Learned estimates of DFT results for materials that may not exist (not simulated directly):

When Cr2RhPt2 in P4/nmm is calculated with ML-r2SCAN meta-GGA, the shear modulus is 106 GPa.
When K3Hf2RuV2O12 in Cc is calculated with ML-r2SCAN meta-GGA, the shear modulus is 46.8 GPa.